Neither calculated nor measured, every value below is a machine-learned model's estimate of what the named method would find. Some random noise has been added.

For a pair made of a Ge dopant on a Zn site and a F interstitial defect (Ge_Zn–F_i) in zinc-blende ZnS, the surrogate HSE06 pair binding energy for neutral pair from neutral constituents (positive if bound) is about 3.7 eV.
Surrogate HSE06 puts the interstitial-to-cluster binding energy for the O_i defect held at a cluster of four Sb substituted next to a vacancy in diamond cubic Si (Fd-3m) (remark: all defects neutral) at about 0.9 eV.
The table lists the surrogate HSE06 binding energy (positive if they attract) (between neutral defects) for a Ni_Ca-Ru_Ca pair in cubic calcium fluoride as 1.5 eV.
Surrogate HSE06 predicts the complex binding energy for neutral defects (isolated defects minus complex) for Zr on Si's site next to interstitial vanadium in diamond cubic Si (Fd-3m) to be 1.42 eV.
Applied to the Al-Nb pair (Al_i–Nb_Hf) in monoclinic HfO2 (P2_1/c), surrogate HSE06 gives the binding energy E_b for neutral defects (> 0 is attractive) as 0.29 eV.
The binding energy (neutral pair from neutral constituents, positive if bound) obtained with surrogate HSE06 for the Re-Sn pair (Re$_\text{Si}$–Sn$_\text{Si}$) in zinc-blende SiGe (F$\bar{4}$3m, ordered alloy) is about 0.3 eV.
Checked the surrogate HSE06 overall cluster binding energy (all species neutral, positive when more stable than the fully separated parts) for a vacancy whose nearest neighbours include three Te in silicon and got about 8.4 eV.
Q: What is the surrogate r2SCAN+rVV10 relaxed adhesion energy (work per area to split the interface, minimized over which surface keeps the impurity) for the Bi (0001)/MoN-terminated MoN (11-20) boundary decorated with N impurities at 5.4e14 cm⁻² (remark: this method has passed no lab check, and failed one on pairs that react)? A: 0.8 J m⁻².
The predicted work of separation after relaxation for an overlayer of In (101) on NiSi2 (110) with an amount of F equivalent to 1.30 ML at the buried interface (remark: this method has passed no lab check, and failed one on pairs that react), using surrogate r2SCAN+rVV10, is 0.4 J m⁻².
Surrogate r2SCAN bulk-to-interface transfer energy (dopant energy at the best interface site minus that in the semiconductor) for an extra Sc atom between lattice sites at the plane of contact between amorphous Dy0.6Hf0.4O1.7 and SiGe3 (001) (remark: an idealized interface; a learned potential made the glass): -6.0 eV.
At the surrogate r2SCAN+rVV10 level, the relaxed work of adhesion for the Cu (001)/W2C (111) interface after the addition of C at an areal density of 6.1 nm^-2 (remark: this method has passed no lab check, and failed one on pairs that react) is about 2.8 J m⁻².
When Bi on Ge's site next to Ru on Ge's site in zinc-blende SiGe (F-43m, an ordered alloy) is treated with surrogate HSE06, the complex binding energy for neutral pair from neutral constituents (positive if bound) is 1.47 eV.
